A fitted model's guesses for real and hypothetical materials

When orthorhombic Zn₃PtCu (space group Cmcm, No. 63) is calculated with ML-r²SCAN, the bulk modulus B0 is 148 GPa.
We ran ML-r²SCAN on orthorhombic Sc₁₀HW₂C₄N₆ (space group Amm2, No. 38) and found that its bulk modulus B0 is 204 GPa.
We ran ML-r²SCAN on tetragonal CuZr₃Hf₄Ge₂B₁₀ (space group P4/mmm, No. 123) and found that its bulk modulus B0 is 201 GPa.
When trigonal Sc₆Ca₂SrO₁₂ (space group P3̄, No. 147) is calculated with ML-r²SCAN, the bulk modulus B0 is 156 GPa.
We ran ML-r2SCAN+rVV10 on monoclinic ZrRhTe₄ (space group P2₁/c, No. 14) and found that its bulk modulus B0 is 60 GPa.
We ran ML-r²SCAN on rhombohedral TiPbCs₂O₄ (space group R3̄m, No. 166) and found that its bulk modulus B0 is 28.9 GPa.
We ran ML-r2SCAN+rVV10 on Tl2Zn5Te8 (space group I-4m2) and found that its bulk modulus B0 is 40.3 GPa.
When Mg2CuWO6 (space group P21/c) is calculated with ML-r2SCAN+U, the bulk modulus B0 is 145 GPa.
When cubic K₂TeSe₃ (space group P2₁3, No. 198) is calculated with ML-r2SCAN+rVV10, the bulk modulus B0 is 14.5 GPa.
When monoclinic HfSc₂B₃ (space group C2/m, No. 12) is calculated with ML-r2SCAN+rVV10, the bulk modulus B0 is 137 GPa.
We ran ML-r²SCAN on triclinic PtPd₇Mn₄ (space group P1̄, No. 2) and found that its bulk modulus B0 is 158 GPa.
When Sr2MnBiO6 (space group P-4m2) is calculated with ML-r2SCAN+U, the bulk modulus B0 is 124 GPa.